Neural-network predictions for materials that may not exist.

compound & space group & system & functional & remark & result \\
\hline
Si0.9375Ge0.0625/GaAs on GaAs(001) & - & - & ML-HSE06+SOC & this method failed a lab check & ΔE$_v$ (Si$_{0.9375}$Ge$_{0.0625}$ relative to GaAs) -0.04 eV \\
monoclinic In$_4$Ge$_4$Si$_4$SbP$_3$ & No. 4 & - & ML-r2SCAN & - & ε$_∞$ (r2SCAN) 13.0 \\
rhombohedral Sn$_5$In$_3$Ca$_3$ (10-17) & No. 160 & - & ML-r²SCAN+rVV10 & - & γ$_{surf}$ 0.67 J m-2 \\
rhombohedral Sn$_2$Ag$_6$Ba (0001) & No. 166 & - & ML-r²SCAN+rVV10 & - & work function Φ 2.38 eV \\
monoclinic CdAg$_2$GeTeSe$_3$ & No. 8 & - & ML-r²SCAN+rVV10 & - & effective hole mass 0.56 m0 \\
1L MoSSe (S side down) in contact with graphite & - & - & ML-r²SCAN+rVV10 & - & unrelaxed work of separation W$_{sep}$ 0.33 J m-2 \\
interface between a-Hf$_{0.9}$Si$_{0.1}$O$_2$ and GaN & - & - & ML-r²SCAN with hybrid band edges & a learned potential made the glass; this method failed a lab check & conduction band discontinuity (barrier for electrons) 2.10 eV \\
tetragonal Y$_4$ThMg$_2$SiPd$_{12}$ & No. 123 & - & ML-r2SCAN & - & B$_0$ 118 GPa \\
NbAs (001) deposited on orthorhombic BiVO$_4$ (010) & - & - & ML-r²SCAN+rVV10 & this method failed a lab check & work of interfacial separation 2.70 J m-2 \\
largely disordered Hf$_3$Ir gate on a-HfSiO$_4$ & - & - & ML-r2SCAN & a learned potential made the glass & unrelaxed work of separation 3.31 J m-2 \\
orthorhombic Mg$_3$CdTi$_2$ (131) & No. 65 & - & ML-RPBE & - & RPBE ΔE$_{ads}$(*O) -2.71 eV \\
junction between GaAs and GaP$_{0.375}$As$_{0.625}$, coherently strained to (001)-oriented GaP & - & - & ML-HSE06+SOC & this method failed a lab check & ΔE$_v$ (GaAs relative to GaAs$_{0.625}$P$_{0.375}$) 0.23 eV \\
monoclinic Li$_3$Cs$_7$AsCl$_{13}$ & No. 4 & - & ML-r2SCAN & - & electronic dielectric constant 2.62 \\
interface between a-Be$_{0.7}$Zr$_{0.3}$O$_{1.3}$ and Si & - & - & ML-r²SCAN with hybrid band edges & a learned potential made the glass; this method failed a lab check & conduction band discontinuity (barrier for electrons) 1.81 eV \\
trigonal AgGa$_2$InTl$_4$As$_2$Se$_6$ & No. 147 & V$_\text{Ag}$ defect & ML-DD-RSH-CAM & further charges may be stable & trap level E$_t$ − E$_v$ (0/-1) 0.02 eV \\
tetragonal TlBCl$_4$ & No. 114 & - & ML-r²SCAN and r²SCAN+rVV10 & - & total (electronic + ionic) dielectric constant 8.7 \\
monoclinic VCdTlCl$_6$ & No. 5 & - & ML-r²SCAN+U+rVV10 & - & conduction-band effective mass 9.3 m0 \\
monoclinic GaAlNi$_3$ & No. 12 & - & ML-r2SCAN & - & B$_0$ 180 GPa \\
cubic Zn$_3$MgS$_4$ & No. 215 & Al$_\text{Mg}$ defect & ML-HSE06 & further charges may be stable & trap level E$_t$ − E$_v$ (+1/0) 3.56 eV \\
orthorhombic SnZnO$_3$ & No. 62 & - & ML-r2SCAN & - & α$_V$/3 at 300 K 8.1 ×10⁻⁶ K⁻¹ \\
orthorhombic Ga$_2$Rh$_3$Pd & No. 74 & - & ML-r2SCAN & - & ω$_p$ 3.91 eV \\
junction between β-Al$_{0.25}$In$_{0.25}$Ga$_{1.5}$O$_3$ and β-In$_{0.5}$Al$_{0.5}$GaO$_3$, coherently strained to (001)-oriented β-Al$_{0.25}$Ga$_{1.75}$O$_3$ & - & - & an ML model of a dielectric-dependent hybrid+SOC & this method failed a lab check & ΔE$_c$ (β-Al$_{0.5}$In$_{0.5}$GaO$_3$ relative to β-Al$_{0.25}$In$_{0.25}$Ga$_{1.5}$O$_3$) -0.06 eV \\
orthorhombic Al$_2$YGdO$_6$ & No. 35 & yttrium diffusion via vacancies, ion charge: 3, path: the easiest & ML-r²SCAN on a learned potential's paths & - & activation energy for migration 4.26 eV \\
orthorhombic NbSnScO$_6$ (102) & No. 61 & - & ML-r2SCAN & - & E$_{vac}$ − E$_{VBM}$ 7.13 eV \\
monoclinic BrH$_4$CuPSe$_4$·H$_2$Se & No. 14 & - & ML-r²SCAN+U+rVV10 & - & predicted E$_{gap}$ 1.18 eV \\
trigonal Si$_3$N$_4$ & No. 159 & Si$_\text{N}$ defect & ML-HSE06 & further charges may be stable & trap level E$_t$ − E$_v$ (+1/0) 3.95 eV \\
amorphous Hf40S34Ta26 oxide & - & - & ML-r²SCAN+rVV10 & a learned potential made the glass & tensile modulus 77 GPa \\
Al0.8125Ga0.1875Sb/In0.75Al0.25P on In0.0625Ga0.9375Sb(001) & - & - & ML-HSE06+SOC & this method failed a lab check & ΔE$_c$ (In$_{0.75}$Al$_{0.25}$P relative to Al$_{0.8125}$Ga$_{0.1875}$Sb) -0.72 eV \\
amorphous SiO$_2$/HfO$_2$ stack with an oxide layer whose cations are 75% lutetium and 25% praseodymium & - & - & ML-r2SCAN & a learned potential made the glass; this method failed a lab check; the HfO2 is largely crystalline & gate threshold voltage shift -0.337 V \\
LuNiSb (100) deposited on GaAs (100) & - & - & ML-r²SCAN+rVV10 & this method failed a lab check & work of interfacial separation 1.99 J m-2 \\
junction between Al$_{0.25}$Ga$_{0.75}$As$_{0.5625}$P$_{0.1875}$Sb$_{0.25}$ and Ge$_{0.125}$Si$_{0.875}$, coherently strained to (001)-oriented Si & - & - & ML-HSE06+SOC & this method failed a lab check & ΔE$_c$ (Si$_{0.875}$Ge$_{0.125}$ relative to Al$_{0.25}$Ga$_{0.75}$As$_{0.5625}$P$_{0.1875}$Sb$_{0.25}$) -0.35 eV \\
monoclinic Ni$_8$Nb$_5$Zr$_7$BAs$_{13}$ (11-1) & No. 8 & - & ML-RPBE & - & RPBE ΔE$_{ads}$(*H) -0.67 eV \\